Estimates, from a fitted model

# ML-estimated Debye temperature θ_D [K]
CuAl2S4 370
OsHf₂ 280
MoCo₄Tb 330
Sc₅PdTa 250
ZrVTiHoHf 220
IrFe₃Si 340
Nb₄TlTb 240
NiSr₃ 150
AuY₃ 180
YbH3Ir 280
Se3Pt3.2Pd0.8As4 260
La₀.₀₉Hf₀.₉₁ 220
Ag₄Sm₃Ge₄ 300
La6Eu5Ge9 210
CrSi₂TeSe 260
I4/mmm MgS3 340
RhSmB 270
Sn₆V₆Ce 370
Ca₂Na₂Si₄H₄O₁₃ 510
SrCo2 240
Dy2GeO5 380
Bi₂Cu₂DySe₂O₄ 230
Rh₃Ce₂C₅ 370
Nd₀.₆Sm₀.₄GaSb₂ 230